Estimates from a network trained on simulations for materials that may not exist.

According to ML-r²SCAN on a learned potential's paths, interstitial sulfur (S<sub>i</sub>) diffusion in monoclinic Na<sub>2</sub>Rh<sub>2</sub>S<sub>6</sub>U (C2/m, No. 12) (path: the easiest) has a migration barrier of 0.73 eV.
According to ML-r²SCAN on a learned potential's paths, strontium diffusion via vacancies in Ruddlesden-Popper Mn<sub>2</sub>O<sub>7</sub>Sr<sub>3</sub> (ion charge: 2, path: the easiest) has a migration barrier of 2.52 eV.
According to ML-r²SCAN on a learned potential's paths, ruthenium diffusion via vacancies in hexagonal Ru (ruthenium) (P6<sub>3</sub>/mmc, No. 194) (path: the easiest) has a migration barrier of 1.99 eV.
At the ML-r²SCAN+rVV10 on a learned potential's paths level, interstitial zinc (Zn<sub>i</sub>) diffusion in cubic ordered Hg<sub>0.25</sub>Zn<sub>0.75</sub>Te (P-43m, No. 215) (ion charge: 2, path: the easiest) shows a migration barrier of 0.60 eV.
At the ML-r²SCAN on a learned potential's paths level, Ag migration by the interstitial mechanism in AgInTe2 (I-42d) (path: the easiest) shows a migration barrier of 0.18 eV.
At the ML-r²SCAN on a learned potential's paths level, Al migration by the vacancy mechanism in Ta16Al4C9N3 (I-4m2) (path: the easiest) shows a migration barrier of 1.28 eV.
At the ML-r²SCAN on a learned potential's paths level, Ni migration by the interstitial mechanism in Ni3InGa2 (P-6m2) (path: the easiest) shows a migration barrier of 0.78 eV.
According to ML-r²SCAN on a learned potential's paths, manganese diffusion via vacancies in hexagonal GeMn<sub>3</sub> (P6<sub>3</sub>/mmc, No. 194) (path: the easiest) has a migration barrier of 0.77 eV.
At the ML-r²SCAN on a learned potential's paths level, cobalt diffusion via vacancies in tetragonal CoCuGe<sub>2</sub>Y (I-4m2, No. 119) (path: the easiest) shows a migration barrier of 1.84 eV.
At the ML-r²SCAN on a learned potential's paths level, Nb migration by the vacancy mechanism in Nb (P6/mmm) (path: the easiest) shows a migration barrier of 0.40 eV.
According to ML-r²SCAN on a learned potential's paths, interstitial carbon (C<sub>i</sub>) diffusion in cubic CInLa<sub>3</sub> (Pm-3m, No. 221) (path: the easiest) has a migration barrier of 0.91 eV.
According to ML-r²SCAN on a learned potential's paths, interstitial barium (Ba<sub>i</sub>) diffusion in tetragonal BaF<sub>2</sub> (barium fluoride) (P4<sub>2</sub>/mnm, No. 136) (ion charge: 2, path: the easiest) has a migration barrier of 0.68 eV.